Machine-learning estimates, not calculations

compound & functional & remark & ideal work of separation [J/m2] \\
\hline
Cr(110)/MgGeO3(110) junction & ML-estimated r2SCAN+rVV10 & this method failed a lab check: work of separation & 1.8 \\
Mn2Au(110)/IrF3(0001) junction & ML-estimated r2SCAN+rVV10 & this method failed a lab check: work of separation & 3.16 \\
Cu(110)/Rh2S3(010) junction & ML-estimated r2SCAN+rVV10 & this method failed a lab check: work of separation & 2.43 \\
PbF2(111)/BeO(11-20) junction & ML-estimated r2SCAN+rVV10 & - & 0.83 \\
Pm-3m ScPd3(100) on R-3m Ba3V2O8(01-12) & ML-estimated r2SCAN+rVV10 & this method failed a lab check: work of separation & 1.08 \\
WC(10-10)/InP(111)B junction & ML-estimated r2SCAN+rVV10 & this method failed a lab check: work of separation & 1.94 \\
orthorhombic BaTiO3(010)/SrMg2As2(0001) junction & ML-estimated r2SCAN+rVV10 & - & 1 \\
P4/nmm LaOBr(001) on Pbca PdSe2(001) & ML-estimated r2SCAN+rVV10 & - & 0.35 \\
Pmn21 WTe2(001) on I4/mmm Ca4Sb2O(001) & ML-estimated r2SCAN+rVV10 & this method failed a lab check: work of separation & 0.39 \\
PdHg(111)/Ir2P(100) junction & ML-estimated r2SCAN+rVV10 & - & 3.1 \\
P63/mmc Cr2AlC(0001) on Immm RbO(011) & ML-estimated r2SCAN+rVV10 & this method failed a lab check: work of separation & 0.78 \\
Pm-3m TiRu(110) on Pm-3m Mg3NF3(100) & ML-estimated r2SCAN+rVV10 & this method failed a lab check: work of separation & 1.74 \\
P63/mmc Ti3Al(0001) on Pm-3m ScPd3(111) & ML-estimated r2SCAN+rVV10 & - & 4.34 \\
Ibam SiS2(100) on P63/mmc InSe(0001) & ML-estimated r2SCAN+rVV10 & - & 0.14 \\
Ca(111)/NbAs(001) junction & ML-estimated r2SCAN+rVV10 & - & 2.36 \\
P63/mmc Ru(10-11) on P63/mmc AuSn(0001) & ML-estimated r2SCAN+rVV10 & - & 3.21 \\
CsCl(100)/MgAl2O4(100) junction & ML-estimated r2SCAN+rVV10 & - & 1.07 \\
Gd2O3(110)/CeO2(110) junction & ML-estimated r2SCAN+rVV10 & - & 2.43 \\
HfSiS(001)/CoGe(001) junction & ML-estimated r2SCAN+rVV10 & - & 1.65 \\
CoSn2(110)/Au(100) junction & ML-estimated r2SCAN+rVV10 & - & 2.03 \\
CuAu(101) on top of B-terminated TaB2(0001) (aluminium diboride type) & ML-estimated r2SCAN+rVV10 & this method has passed no lab check, and failed one on pairs that react & 2.5 \\
AlAs(111)B/NiTiO3(0001) junction & ML-estimated r2SCAN+rVV10 & - & 2 \\
BaMoO3(110)/WS2(0001) junction & ML-estimated r2SCAN+rVV10 & this method failed a lab check: work of separation & 0.45 \\
Ge2ON2(100)/AlPO4(0001) junction & ML-estimated r2SCAN+rVV10 & - & 2.04 \\